Output of a DFT surrogate for known or invented materials (not calculations).

According to ML-HSE, the (100) surface plane of BaAs2O4 (space group C2) (from the bulk band edges) has an ionization potential (IP) of 6.37 eV.
According to ML-r²SCAN with HSE06 band edges, As(S) in Rb2Li4GaS5 (space group P3) (remark: further charges may be stable) has an ε(0/1-) − E_v of 1.66 eV.
At the ML model of a learned potential level, amorphous Si21Ge71S8 shows a ρ_mass of 4.39 g cm⁻³.
According to ML-r²SCAN, the (111) surface plane of PtAu7 (space group Fm-3m) has an E_ad of Cl using r²SCAN of -0.50 eV.
According to ML-HSE06 + spin-orbit coupling, an Al0.75Ga0.25As0.4375P0.5625/AlAs heterostructure (substrate: GaAs(001)) (remark: this method failed a lab check) has a CBO (AlAs − Al0.75Ga0.25As0.4375P0.5625) of 0.13 eV.
At the ML-r²SCAN with HSE06's shift level, melt-quenched amorphous tin indium aluminum zinc oxide (In/(Sn+In+Al+Zn) = 0.13, Al/(Sn+In+Al+Zn) = 0.11, Zn/(Sn+In+Al+Zn) = 0.04) (remark: a learned potential made the glass; this method failed a lab check) shows a predicted Tauc band gap of 2.33 eV.
According to ML-HSE, Zn4MnO5 (space group C2/m) has a predicted band gap E_g of 1.53 eV.
At the ML-r²SCAN level, Ti2CoMnPt2Al2 (space group P-4m2) shows a G-modulus of 101 GPa.
At the ML-RPBE level, the (110) surface plane of AgZn2AlS4 (space group I-42m) shows a RPBE-calculated chlorine adsorption energy ΔE_Cl* of 0.10 eV.
At the ML-HSE level, Y3AuSe6 (space group P-1) shows a predicted band gap E_g of 0.95 eV.
At the ML-r²SCAN+rVV10 level, Rb2NaYCl6 (space group P2_1/c) shows a conduction-band effective mass of 5.5 m0.
At the ML-r²SCAN level, PNb3O10 (space group P4/n) shows an optical permittivity ε_opt of 4.73.
According to an ML model of a dielectric-dependent hybrid + spin-orbit coupling, PbSnO3/SrZr0.25Sn0.75O3 on SrSn0.5Ti0.5O3(001) (remark: this method failed a lab check) has a VBO (PbSnO3 − SrZr0.25Sn0.75O3) of 1.17 eV.
According to ML-r²SCAN, Li3BaReN3 (space group P1) has a m_h* of 2.59 m0.
According to ML-r²SCAN with HSE06 band edges, K on Ba's site in Ba6SrZr(BO3)6 (space group R-3) (in the growth that favours it most) (remark: further charges may be stable) has a formation energy (E_F = E_g/2) of -0.47 eV.
At the ML-r²SCAN+U level, the (021) surface plane of SrW2O6 (space group C2/m) (from the bulk band edges) shows an ionization potential (IP) of 5.13 eV.
According to ML-r²SCAN+rVV10 with HSE06 band edges, cubic BN(100) on top of cubic RuTe2(100) has a VBO (BN − RuTe2) of -1.31 eV.
At the ML-HSE level, YNpV2PbO11 (space group P2/c) shows a predicted band gap E_g of 2.79 eV.
According to ML-r²SCAN+U, Sr2Ti12Fe2O29 (space group P4_122) has a predicted band gap E_g of 2.68 eV.
According to ML-r²SCAN+rVV10, a tetragonal ZnSnSb2(110)/trigonal SrMg2Bi2(0001) junction (remark: this method failed a lab check) has an ideal work of separation (W_sep) of 0.66 J m⁻².
At the ML-HSE level, melt-quenched amorphous SiSrTiON (19.1 at.% Si, 12.6 at.% Sr, 8.9 at.% Ti, 41 at.% O and 18.4 at.% N) (remark: a learned potential made the glass) shows a predicted bandgap energy with band tails included of 3.42 eV.
At the ML-r²SCAN+rVV10 level, R-3m ScAlCO(01-12) on P63/mmc C(0001) (remark: this method failed a lab check) shows an ideal work of separation (W_sep) of 0.37 J m⁻².
At the ML-r²SCAN level, ZrMn2 (space group P63/mmc) (remark: without LO-TO splitting) shows a highest-frequency Γ mode without LO–TO splitting of 306 1/cm.
At the ML-HSE level, BaIn2O4 (space group P6_322) shows an optical permittivity ε_opt of 3.56.